Rough figures, taken from calculations and perturbed at random.

Approximate hybrid DFT (HSE06) predicts the metastable (0/1−) charge transition level above the VBM for hydrogen in an interstitial position in θ-Al2O3 to be 3.23 eV.
Question: For a phosphorus dopant on a silicon site paired with hydrogen in an interstitial position in HfSiO4 (I41/amd, #141), what is the metastable (0/1−) charge transition level above the VBM in approximate hybrid DFT (HSE06)? Answer: about 6.41 eV.
Question: For an aluminum dopant on a magnesium site paired with a boron dopant on a magnesium site in MgO (Fm-3m, #225) (remark: Al_Mg–B_Mg can rearrange into a lower defect), what is the metastable (1+/0) charge transition level above the VBM in approximate DFT (r2SCAN)? Answer: 5.24 eV.
The approximate PBE0 prediction for the metastable (0/1−) charge transition level above the VBM of a fluorine dopant on an oxygen site in corundum (Al2O3) is 7.5 eV.
Within approximate DFT (r2SCAN), the metastable (3+/2+) charge transition level above the VBM for an indium dopant on a hafnium site paired with a sulfur dopant on an oxygen site in baddeleyite-type HfO2 (remark: a level of In_Hf–S_O may be missing) comes to 1.08 eV.
Evaluating the metastable (1+/0) charge transition level above the VBM for a silicon dopant on a hafnium site paired with lithium in an interstitial position in monoclinic HfO2 with approximate DFT (r2SCAN) gives 3.98 eV.
The metastable (0/1−) charge transition level above the VBM obtained with approximate hybrid DFT (HSE06) for a germanium dopant on an aluminum site paired with an yttrium dopant on an aluminum site in 2H-AlN (remark: the host may rearrange around Ge_Al–Y_Al(-1)) is about 4.46 eV.
When a carbon dopant on an oxygen site paired with a scandium dopant on a hafnium site in ZrHfO4 (Pc, #7, alloy in an ordered configuration) is treated with approximate PBE0, the metastable (1+/0) charge transition level above the VBM is about 3.29 eV.
System: an oxygen vacancy defect in wurtzite BeO (P63mc, #186); functional: approximate hybrid DFT (HSE06); metastable (1−/2−) charge transition level above the VBM: 8.56 eV.
Within approximate DFT (r2SCAN), the metastable (3+/2+) charge transition level above the VBM for an oxygen vacancy defect paired with hydrogen in an interstitial position in ZrHfO4 (Pc, #7, alloy in an ordered configuration) comes to about 2.5 eV.
Within the approximate DFT (r2SCAN) approximation, the metastable (1−/2−) charge transition level above the VBM for P on Si's site next to a vacancy of Si in alpha-quartz SiO2 (P3221) (remark: P_Si–v_Si(-1) has rearranged away from the named sites; the host may rearrange around P_Si–v_Si(-1)) takes the value about 4.46 eV.
In the approximate hybrid DFT (HSE06) description of a fluorine dopant on an oxygen site paired with a nitrogen dopant on an oxygen site in monoclinic ZrO2, the metastable (2+/1+) charge transition level above the VBM is 1.7 eV.
The approximate hybrid DFT (HSE06) prediction for the metastable (6+/5+) charge transition level above the VBM of Al on Zr's site next to N on O's site in monoclinic ZrO2 (P21/c) (remark: Al_Zr–N_O(+6) has rearranged away from the named sites; Al_Zr–N_O(+6) may not be converged) is about 1.48 eV.
Using approximate PBE0, we find that the metastable (0/1−) charge transition level above the VBM for C on O's site next to La on Hf's site in HfZrO4 (Pc, an ordered alloy) is 3.53 eV.
At the approximate DFT (r2SCAN) level, the metastable (3−/4−) charge transition level above the VBM for a hafnium dopant on a zirconium site paired with a zirconium vacancy defect in monoclinic ZrO2 (P21/c, #14) (remark: Hf_Zr–v_Zr can rearrange into a lower defect) is 0.86 eV.
